| Crystal | Method | Remark | Result |
|---|---|---|---|
| BaTiO3/NaSbO3 on LaScO3(001) | an ML model of a dielectric-dependent hybrid + SOC | this method failed a lab check | barrier height for holes going from BaTiO3 to NaSbO3 0.7 eV |
| SrHfxSn1−xO3 (x = 0.75)/SrSnxTi1−xO3 (x = 0.75) heterojunction grown on Ba0.5Ca0.5Zr0.75Ti0.25O3(001) | an ML model of a dielectric-dependent hybrid + SOC | this method failed a lab check | barrier height for holes going from SrHf0.75Sn0.25O3 to SrSn0.75Ti0.25O3 -0.2 eV |
| NaTaO3/LaAlxSc1−xO3 (x = 0.5) heterojunction grown on Ba0.5Sr0.5Zr0.75Sn0.25O3(001) | an ML model of a dielectric-dependent hybrid + SOC | this method failed a lab check | barrier height for holes going from NaTaO3 to LaAl0.5Sc0.5O3 0.1 eV |
| β-Al1.25In0.5Ga0.25O3/β-AlIn0.25Ga0.75O3 on β-Ga2O3(010) | an ML model of a dielectric-dependent hybrid + SOC | this method failed a lab check | barrier height for holes going from β-Al1.25In0.5Ga0.25O3 to β-AlIn0.25Ga0.75O3 -0.1 eV |
| β-Al0.25In0.5Ga1.25O3/β-Al1.5In0.25Ga0.25O3 on β-AlGaO3(010) | an ML model of a dielectric-dependent hybrid + SOC | this method failed a lab check | barrier height for holes going from β-Al0.25In0.5Ga1.25O3 to β-Al1.5In0.25Ga0.25O3 0.4 eV |
| CaxPb1−xTiO3 (x = 0.5)/SrZrxHf1−xO3 (x = 0.75) heterojunction grown on NdGaO3(001) | an ML model of a dielectric-dependent hybrid + SOC | this method failed a lab check | barrier height for holes going from Ca0.5Pb0.5TiO3 to SrZr0.75Hf0.25O3 1.8 eV |
| AgTaO3/SrxCa1−xHfO3 (x = 0.5) heterojunction grown on NdScO3(001) | an ML model of a dielectric-dependent hybrid + SOC | this method failed a lab check | barrier height for holes going from AgTaO3 to Sr0.5Ca0.5HfO3 1.1 eV |
| Ca0.5Pb0.5HfO3/Ba0.5Pb0.5SnO3 on NaNbO3(001) | an ML model of a dielectric-dependent hybrid + SOC | this method failed a lab check | barrier height for holes going from Ca0.5Pb0.5HfO3 to Ba0.5Pb0.5SnO3 1.0 eV |
| CaZr0.75Ti0.25O3/LaAl0.75In0.25O3 on Ba0.5Sr0.5TiO3(001) | an ML model of a dielectric-dependent hybrid + SOC | this method failed a lab check | barrier height for holes going from CaZr0.75Ti0.25O3 to LaAl0.75In0.25O3 -0.2 eV |
| CaZrxSn1−xO3 (x = 0.5)/KTaxNb1−xO3 (x = 0.25) heterojunction grown on BaHf0.75Sn0.25O3(001) | an ML model of a dielectric-dependent hybrid + SOC | this method failed a lab check | barrier height for holes going from CaZr0.5Sn0.5O3 to KTa0.25Nb0.75O3 -0.8 eV |
| β-Al1.25In0.5Ga0.25O3/β-Ga2O3 heterojunction grown on β-Al1.5In0.25Ga0.25O3(−201) | an ML model of a dielectric-dependent hybrid + SOC | this method failed a lab check | barrier height for holes going from β-Al1.25In0.5Ga0.25O3 to β-Ga2O3 0.2 eV |
| NaSbO3/SrZrO3 on BiAl0.75Sc0.25O3(001) | an ML model of a dielectric-dependent hybrid + SOC | this method failed a lab check | barrier height for holes going from NaSbO3 to SrZrO3 -0.6 eV |
| AgNbO3/KTaO3 heterojunction grown on NdScO3(001) | an ML model of a dielectric-dependent hybrid + SOC | this method failed a lab check | barrier height for holes going from AgNbO3 to KTaO3 0.8 eV |
| β-(AlxGa1−x)2O3 (x = 0.625)/β-(InxGa1−x)2O3 (x = 0.125) heterojunction grown on β-Al0.25In0.25Ga1.5O3(001) | an ML model of a dielectric-dependent hybrid + SOC | this method failed a lab check | barrier height for holes going from β-Al1.25Ga0.75O3 to β-In0.25Ga1.75O3 -0.2 eV |
| β-Al0.75In0.5Ga0.75O3/β-Al0.75In0.25GaO3 on β-Al1.5Ga0.5O3(001) | an ML model of a dielectric-dependent hybrid + SOC | this method failed a lab check | barrier height for holes going from β-Al0.75In0.5Ga0.75O3 to β-Al0.75In0.25GaO3 0.2 eV |
| LaxBi1−xScO3 (x = 0.5)/NaSbO3 heterojunction grown on PrScO3(001) | an ML model of a dielectric-dependent hybrid + SOC | this method failed a lab check | barrier height for holes going from La0.5Bi0.5ScO3 to NaSbO3 1.3 eV |